Approximate values: calculated results with some random noise added.

In this work, the energy relative to the main interface site (in place of Ga, in the eighth atomic layer of GaAs) for Al substituting for Ga or In at the In0.5Ga0.5P/GaAs(001) interface (areal density 1.56 × 10¹⁴ cm⁻²) at the approximate r2SCAN level is 0.1 eV.
For the energy relative to the main interface site (in place of Ge, in the interior of Ge) of Ge on (001)-oriented Si0.25Ge0.75 with In occupying Ge or Si lattice sites at the interface (areal density 1.59 × 10¹⁴ cm⁻²) (remark: the alloy is an ordered stand-in), approximate r2SCAN yields 0.00 eV.
Our approximate r2SCAN estimate of the energy relative to the main interface site (as an interstitial, in the interior of Ge) for F_i at the Ge/Si(111) heterointerface (areal density 1.95 × 10¹⁴ cm⁻²) (remark: another sort of site lies lower) is 0.03 eV.
If you need the energy relative to the main interface site (as an interstitial, in the interior of Si0.25Ge0.75) for the Cu interstitial at the interface between the Ge layer and the underlying Si0.25Ge0.75(001) (areal density 1.59 × 10¹⁴ cm⁻²) (remark: another sort of site lies lower; the alloy is an ordered stand-in), approximate HSE06 gives about -0.03 eV.
Checked the approximate HSE06 energy relative to the main interface site (in place of Si, in the interior of Si) for the Si0.75Ge0.25/Si(001) heterostructure with an interfacial Ge or Si atom replaced by Sn (areal density 1.69 × 10¹⁴ cm⁻²) (remark: the alloy is an ordered stand-in) and got 0.0 eV.
Evaluating the energy relative to the main interface site (as an interstitial, in the interface) for interstitial oxygen at the interface of Si0.5Ge0.5 grown on (001)-oriented silicon (areal density 1.69 × 10¹⁴ cm⁻²) (remark: the alloy is an ordered stand-in) with approximate HSE06 gives 0.04 eV.
Turning to interfacial Ga-site Be in the InAs/GaSb(001) heterostructure (areal density 1.33 × 10¹⁴ cm⁻²), the approximate r2SCAN energy relative to the main interface site (in place of Ga, in the interior of GaSb) amounts to about 0.0 eV.
Note that the approximate r2SCAN energy relative to the main interface site (as an interstitial, in the interface) for interstitial lithium at the interface of Si0.5Ge0.5 grown on (111)-oriented silicon (areal density 1.95 × 10¹⁴ cm⁻²) (remark: the alloy is an ordered stand-in) is about -0.02 eV.
